Task: estimate the ML-r²SCAN+rVV10 result for Li11RbO3 in Pmn2_1, No. 31.
Answer: Young's modulus E 23 GPa

Task: estimate the ML-r²SCAN+rVV10 result for TlBiPo2 in R-3m, No. 166 (at 300 K).
Answer: median phonon scattering time for heat-carrying modes 8 ps